trigonal Sr5C2N4(10-10) surface (No. 157); ML-r²SCAN; surface energy 0.61 J/m2
monoclinic AcTlSiGeO7(011) surface (No. 14); ML-r²SCAN; surface energy 0.85 J/m2
Na2TiSnO5 (P4/nmm), (101) surface; ML-r²SCAN; surface energy 0.80 J/m2
orthorhombic Hf5Al4(101) surface (No. 62); ML-r²SCAN; surface energy 1.91 J/m2
monoclinic TaPO5(101) surface (No. 15); ML-r²SCAN; surface energy 0.83 J/m2
tetragonal Ta3Mo2SiB2(310) surface (No. 108); ML-r²SCAN; surface energy 3.24 J/m2
PtAgAu4 (Cmcm), (101) surface; ML-r²SCAN; surface energy 1.05 J/m2
orthorhombic MoBi2(130) surface (No. 63); ML-r²SCAN; surface energy 0.34 J/m2
orthorhombic Li3ScAl2C3(130) surface (No. 44); ML-r²SCAN; surface energy 1.34 J/m2
AgIrSi (Pnma), (101) surface; ML-r²SCAN; surface energy 1.25 J/m2
NaAs(CN2)2 (Pbcn), (011) surface; ML-r²SCAN; surface energy 0.17 J/m2
Cd3Ca2TeSe4 (P1), (3-10) surface; ML-r²SCAN+rVV10; surface energy 0.49 J/m2